Estimates for ideal, clean interfaces

1. film of tetragonal CsAgO(101) on hexagonal perovskite Ba₅Nb₄O₁₅(0001): ML-r2SCAN+rVV10 work of separation 0.62 J/m²
2. film of tetragonal CdSnAs₂(100) on orthorhombic RuAs₂(101): ML-r2SCAN+rVV10 work of separation 1.4 J/m²
3. film of cubic Laves phase LuIr₂(111) on cubic Cu₃Au(100): ML-r2SCAN+rVV10 work of separation 3.81 J/m²
4. film of B2 SmRh(100) on orthorhombic CaSnO₃(010): ML-r2SCAN+rVV10 (remark: this method failed a lab check: work of separation) work of separation 3.3 J/m²
5. film of tetragonal CoPt(100) on orthorhombic ScSi(001): ML-r2SCAN+rVV10 work of separation 4.11 J/m²
6. film of matlockite-type BaHCl(001) on spinel ZnRh₂O₄(100): ML-r2SCAN+rVV10 work of separation 1.1 J/m²
7. film of orthorhombic WP₂(010) on AlB2-type ThNi₂(0001): ML-r2SCAN+rVV10 work of separation 3.98 J/m²
8. film of scheelite-type CaZnF₄(001) on trigonal Tm₂O₂S(011̄1): ML-r2SCAN+rVV10 work of separation 1.04 J/m²
9. Pt(001) on Bi2O3(010) (bismite structure): ML-r2SCAN+rVV10 (remark: this method failed a lab check: a work of adhesion's change between two substrates) work of separation 1.18 J/m²
10. film of face-centered cubic Pd(100) on tetragonal Ba₂ZrO₄(001): ML-r2SCAN+rVV10 (remark: this method failed a lab check: work of separation) work of separation 1.24 J/m²
11. film of hexagonal La(0001) on hexagonal Sr(101̄1): ML-r2SCAN+rVV10 work of separation 1.15 J/m²
12. film of CsCl-type HoMg(100) on orthorhombic Gd₃GaO₆(110): ML-r2SCAN+rVV10 (remark: this method failed a lab check: work of separation) work of separation 2.03 J/m²